Rough figures, taken from calculations and perturbed at random

Within approximate HSE06, a complex of the Y_Hf substitutional defect and Lu occupying one Hf site at nearest-neighbour separation in monoclinic HfO2 is found to have a charge-neutral pair binding energy of 0.7 eV.